Rough figures, taken from calculations and perturbed at random

| crystal | symmetry | case | theory | remark | result |
|---|---|---|---|---|---|
| 4H-SiC | - | complex of a Mg-on-Si substitution and a Be-on-Si substitution (Mg_Si–Be_Si) | approximate HSE06 | - | binding energy for Be_Si⁻¹ + Mg_Si⁰ ⇌ (Be_Si–Mg_Si)⁻¹ (> 0 is attractive) 0.4 eV |
| monoclinic ZrO2 | - | complex of a Cl-on-O substitution and a Ca-on-Zr substitution (Cl_O–Ca_Zr) | approximate HSE06 | the host may rearrange around Ca_Zr–Cl_O(+2); a lower state of Ca_Zr–Cl_O(+2) may be missing; the host may rearrange around Ca_Zr(0) | binding energy for Ca_Zr⁰ + Cl_O⁺² ⇌ (Ca_Zr–Cl_O)⁺² (> 0 is attractive) 1.08 eV |
| hafnon (HfSiO4) | - | complex of Si on the Hf site and an Al-on-Si substitution (Si_Hf–Al_Si) | approximate HSE06 | Al_Si–Si_Hf can rearrange into a lower defect | binding energy for Al_Si⁻¹ + Si_Hf⁻¹ ⇌ (Al_Si–Si_Hf)⁻² (> 0 is attractive) 0.2 eV |
| diamond cubic Si | - | complex of a substitutional C dopant and a substitutional Al dopant (C_Si–Al_Si) | approximate HSE06 | - | binding energy for Al_Si⁻¹ + C_Si⁰ ⇌ (Al_Si–C_Si)⁻¹ (> 0 is attractive) 0.58 eV |
| monoclinic HfO2 | P2_1/c | complex of a Nb-on-Hf substitution and a N-on-O substitution (Nb_Hf–N_O) | approximate HSE06 | - | binding energy for N_O⁻¹ + Nb_Hf⁺¹ ⇌ (N_O–Nb_Hf)⁰ (> 0 is attractive) 0.66 eV |
| hexagonal GaN | - | complex of a Si-on-Ga substitution and a C-on-N substitution (Si_Ga–C_N) | approximate HSE06 | - | binding energy for C_N⁰ + Si_Ga⁺¹ ⇌ (C_N–Si_Ga)⁺¹ (> 0 is attractive) 0.39 eV |